Estimates, from a fitted model

For each compound: ML-estimated band gap [electronvolts]; ML-estimated Young's modulus [GPa]
FeCeSe2: 0.95 79
In2FeNb0.6Sb2.4O12: 2.82 202
Ba1.98Eu0.02GdInTe5: 1.38 41.6
Cu1.85Zn0.66Cd0.44Sn0.7Ge0.3O4.1: 1.87 99
rhombohedral K0.54Ag0.06Sn2As2 (space group R-3m, no. 166): 0.75 43.2
B0.5C0.5: 2.35 487
CdNa2Si2S6: 3.26 35.4
cubic In0.88Al0.12Sb (space group F-43m, no. 216): 0.42 57
Mg2N3Ta (space group P63mc): 2.47 259
Mg2Ge0.7Si0.3O4: 6.53 199
GaAlK2Te4: 1.88 29.1
Mg1.5VZn0.5BiO6: 2.75 107
PdCrTaO6: 1.14 160
TbNaAs2Se5: 1.44 41.1
Sb3S2N0.8C0.2O11: 4.06 42.0
Sr0.7Ba0.3ScAgS3: 2.21 85